# Values estimated by a neural network (not calculations)

Formula & Symmetry & Case & Method & Formation energy [eV] \\
\hline
monoclinic strontium pyroniobate (Sr2Nb2O7) & P21 & neutral O vacancy defect, O-rich regime & ML-DFT (r2SCAN) & 5.76 \\